Estimates, from a fitted model

Each compound, then its ML-estimated relative permittivity
KCdB1.2Fe1.8O6 11.0
Eu3NaV3Nb4O21 25.6
LiCuPS4 8.4
KMoHO4 6.4
Sr3Nb2NiO9 29.5
SrTi0.56Mn0.44O3 72
TiTl2Cl6O18 9.3
YbSr0.1Ba1.9Ce0.018NbO6.036 34.8
AlTiNbO6 25.6
Ba2NbIn0.99Fe0.01Mo0.02O6.06 31.8
MoPSNF6 4.86
Sc2Sn2O7 21.3
Bi0.39La0.61VO4 22.2
K2CeBr6O18 8.1
Cs4Cr5P2S22 (C2221) 7.6
LuTaGeO6 18.3
rhenium tetrabromide 5.6
KP3S2O12 6.5
CuIF 8.1
BiCu2O6V 13.4
NbTlZnO4 (No. 95) 20.8
LaNdOSe2 23.3
Al0.91In0.09N 9.7
Ba5As2Nb2O15 15.6
La2ZnPtSe6 18.9
Cd5Si3C2O15 10.2
La4B6O15 11.8
As3ScO9 8.1
FeY2S4 11.9
antimony pentafluoride 4.89
Sr4YB3O10 10.5
Gd6.7Ga1.3O12 14.6